a-Al2O3 covered by crystalline Ti3WN4; ML-DFT (r2SCAN) (remark: a learned potential made the glass); unrelaxed Wad: 1.40 J/m^2